Machine-learning estimates, not calculations

estimated r2SCAN+rVV10 predicts that a R-3m Sb2Te3(0001)/R-3m Ba3V2O8(0001) junction has a work of separation of 0.26 J/m².
estimated r2SCAN+rVV10 predicts that Cmcm YGe(001) on P4/nmm ZrS(001) has a work of separation of 0.95 J/m².